Estimated by a model fitted to DFT

When cubic AgBr(111) with a trigonal BaZnO2(10-10) overlayer is calculated with surrogate r2SCAN+rVV10, the work of separation per unit area is 0.92 J m⁻².
When orthorhombic SrNbO3(010) with a TaN(10-10) (P-6m2) overlayer is calculated with surrogate r2SCAN+rVV10, the work of separation per unit area is 2.4 J m⁻².